A fitted model's guesses (not simulated directly).

Formula & Space group & Functional & E_form [eV per atom] \\
\hline
Re3TcF20 & P1 & ML-r²SCAN+rVV10 & -2.37 \\
NdFe3O6 & P31m, trigonal & ML-r²SCAN+U+rVV10 & -2.20 \\
Al4RuC3 & P-6m2, hexagonal & ML-DFT-r2SCAN & -0.05 \\
V3Se8S4I3 & P2, monoclinic & ML-r²SCAN+rVV10 & -0.47 \\